# Output of a DFT surrogate for real and hypothetical materials (not calculations)

Within ML-r²SCAN+rVV10, amorphous Al73In27 oxide (remark: a learned potential made the glass) is found to have a formation energy E_f of -2.81 eV per atom.
amorphous Ag11Se82Te7 was studied in ML-r²SCAN+rVV10 (remark: a learned potential made the glass), where its formation energy E_f equals 0.09 eV per atom.
amorphous Fe₆₃Nb₁₉B₁₈ was studied in ML-DFT (r2SCAN) (remark: a learned potential made the glass), where its formation energy E_f equals 0.03 eV per atom.
amorphous Ge₃₀Te₅₀Se₂₀ (at.%) was studied in ML-r²SCAN+rVV10 (remark: a learned potential made the glass), where its formation energy E_f equals -0.01 eV per atom.
Within ML-r²SCAN+rVV10, amorphous (Al₂O₃)₀.₃₉₉(CaO)₀.₅₀₃(SiO₂)₀.₀₉₈ (remark: a learned potential made the glass) is found to have a formation energy E_f of -3.27 eV per atom.
Within ML-r²SCAN+rVV10, amorphous (In₂O₃)₀.₄₇₂(Ga₂O₃)₀.₁₅₄(SnO₂)₀.₁₉₅(ZnO)₀.₁₇₉ (remark: a learned potential made the glass) is found to have a formation energy E_f of -1.80 eV per atom.
amorphous As15Sb13Te52Se20 was studied in ML-r²SCAN+rVV10 (remark: a learned potential made the glass), where its formation energy E_f equals 0.03 eV per atom.
amorphous B70Hf30 was studied in ML-DFT (r2SCAN) (remark: a learned potential made the glass), where its formation energy E_f equals -0.53 eV per atom.
Within ML-r²SCAN+rVV10, amorphous Ta82Ti14Sc4 oxide (remark: a learned potential made the glass) is found to have a formation energy E_f of -3.09 eV per atom.
Within ML-r²SCAN+rVV10, amorphous SiO2–TiO2 (98 mol% SiO2, 2 mol% TiO2) (remark: a learned potential made the glass) is found to have a formation energy E_f of -2.99 eV per atom.
amorphous Hf₁₈Ge₂₂Se₆₀ was studied in ML-r²SCAN+rVV10 (remark: a learned potential made the glass), where its formation energy E_f equals -0.68 eV per atom.
amorphous Mn42Co19Si39 was studied in ML-DFT (r2SCAN) (remark: a learned potential made the glass), where its formation energy E_f equals -0.18 eV per atom.
Within ML-r²SCAN+rVV10, amorphous Ge39Sn61 (remark: a learned potential made the glass) is found to have a formation energy E_f of 0.21 eV per atom.
Within ML-DFT (r2SCAN), amorphous Fe₇₉B₁₄C₇ (remark: a learned potential made the glass) is found to have a formation energy E_f of 0.10 eV per atom.
amorphous Pt69Ti31 oxide was studied in ML-r²SCAN+rVV10 (remark: a learned potential made the glass), where its formation energy E_f equals -1.88 eV per atom.
amorphous Fe₇₉Co₁₄B₇ was studied in ML-DFT (r2SCAN) (remark: a learned potential made the glass), where its formation energy E_f equals 0.08 eV per atom.
amorphous (ZnO)₀.₆₀₅(Ta₂O₅)₀.₁₃₆(Ga₂O₃)₀.₀₉₉(TeO₂)₀.₁₆ was studied in ML-r²SCAN+rVV10 (remark: a learned potential made the glass), where its formation energy E_f equals -2.06 eV per atom.
amorphous Si₀.₆₇P₀.₃₃O₁.₃₄₂N₀.₅₄₈ was studied in ML-r²SCAN+rVV10 (remark: a learned potential made the glass), where its formation energy E_f equals -2.16 eV per atom.
Within ML-DFT (r2SCAN), amorphous Ni₆₆B₂₄C₁₀ (remark: a learned potential made the glass) is found to have a formation energy E_f of -0.02 eV per atom.
Within ML-r²SCAN+rVV10, amorphous (B₂O₃)₀.₅₆₉(Al₂O₃)₀.₁₅₅(PbO)₀.₂₇₆ (remark: a learned potential made the glass) is found to have a formation energy E_f of -2.50 eV per atom.
amorphous Al₀.₇₇Si₀.₂Sc₀.₀₃O₁.₂₈₆N₀.₂₀₉ was studied in ML-r²SCAN+rVV10 (remark: a learned potential made the glass), where its formation energy E_f equals -2.88 eV per atom.
Within ML-r²SCAN+rVV10, amorphous (Sc₂O₃)₀.₄₆(SrO)₀.₃₉₄(HfO₂)₀.₁₄₆ (remark: a learned potential made the glass) is found to have a formation energy E_f of -3.63 eV per atom.
Within ML-r²SCAN+rVV10, amorphous Hf₂₃Sb₃₁S₄₆ (remark: a learned potential made the glass) is found to have a formation energy E_f of -0.83 eV per atom.
amorphous B₀.₅Al₀.₂₈Ta₀.₁₆Si₀.₀₆O₁.₁₂₇N₀.₃₇₆ was studied in ML-r²SCAN+rVV10 (remark: a learned potential made the glass), where its formation energy E_f equals -2.34 eV per atom.
amorphous Si₅₂B₁₁C₂₂N₁₅ (at.%, density 2.307 g/cm³) was studied in ML-r²SCAN+rVV10 (remark: a learned potential made the glass), where its formation energy E_f equals 0.00 eV per atom.
amorphous Zr₀.₆₆Hf₀.₃₄O₁.₆₀₇N₀.₂₆₂ was studied in ML-r²SCAN+rVV10 (remark: a learned potential made the glass), where its formation energy E_f equals -3.37 eV per atom.
amorphous Si63Ta37 oxide was studied in ML-r²SCAN+rVV10 (remark: a learned potential made the glass), where its formation energy E_f equals -2.98 eV per atom.
amorphous (SnO₂)₀.₇(ZnO)₀.₁₆(HfO₂)₀.₀₉(GeO₂)₀.₀₅ was studied in ML-r²SCAN+rVV10 (remark: a learned potential made the glass), where its formation energy E_f equals -1.91 eV per atom.
amorphous As₈Sb₂₈Te₁₉Se₄₅ was studied in ML-r²SCAN+rVV10 (remark: a learned potential made the glass), where its formation energy E_f equals -0.08 eV per atom.
amorphous Ge₂₆Te₄₆Se₂₈ was studied in ML-r²SCAN+rVV10 (remark: a learned potential made the glass), where its formation energy E_f equals -0.03 eV per atom.
Within ML-DFT (r2SCAN), amorphous Ni₄₀Fe₂₇Si₁₇Sb₁₆ (remark: a learned potential made the glass) is found to have a formation energy E_f of -0.09 eV per atom.
amorphous (ZrO₂)₀.₇₂₄(Y₂O₃)₀.₀₈₁(HfO₂)₀.₁₄₁(TiO₂)₀.₀₅₄ was studied in ML-r²SCAN+rVV10 (remark: a learned potential made the glass), where its formation energy E_f equals -3.70 eV per atom.